Estimates for ideal, clean interfaces

interface between Pd(111) and Sr-terminated SrZrO3(010) (orthorhombic perovskite structure) by estimated r²SCAN+rVV10 (remark: this method failed a lab check: a work of adhesion's change between two substrates) → interfacial work of separation 1.21 J/m2
Be(0001) on MoN(10−10) (δ-MoN structure) by estimated r²SCAN+rVV10 (remark: this method has passed no lab check, and failed one on pairs that react) → interfacial work of separation 2.66 J/m2
film of cubic BaS(100) on tetragonal BiOCl(001) by estimated r²SCAN+rVV10 → interfacial work of separation 0.3 J/m2
film of orthorhombic CaNb2O4(010) on orthorhombic Ag2SO4(001) by estimated r²SCAN+rVV10 → interfacial work of separation 1.41 J/m2
film of rhombohedral LaCuO3(11-20) on cubic Cu3TaS4(110) by estimated r²SCAN+rVV10 (remark: this method failed a lab check: work of separation) → interfacial work of separation 1.34 J/m2
film of hexagonal Ru(10-11) on rhombohedral NaTmS2(10-14) by estimated r²SCAN+rVV10 (remark: this method failed a lab check: work of separation) → interfacial work of separation 2.03 J/m2
film of cubic Ti3AlC(100) on cubic Ti3AlN(111) by estimated r²SCAN+rVV10 → interfacial work of separation 3.71 J/m2
film of tetragonal Sn(100) on hexagonal Mo2GaC(0001) by estimated r²SCAN+rVV10 → interfacial work of separation 3.36 J/m2
film of hexagonal MoP(10-11) on cubic ErNiSb(110) by estimated r²SCAN+rVV10 (remark: this method failed a lab check: work of separation) → interfacial work of separation 2.84 J/m2
I-42m Cu2WS4(001) on Ibam Na3AgO2(001) by estimated r²SCAN+rVV10 → interfacial work of separation 0.4 J/m2
film of hexagonal LiO(10-12) on orthorhombic Ca2Sn(100) by estimated r²SCAN+rVV10 → interfacial work of separation 2.67 J/m2
F-43m VFeSb(110) on Fm-3m Tl2PtCl6(110) by estimated r²SCAN+rVV10 → interfacial work of separation 1.7 J/m2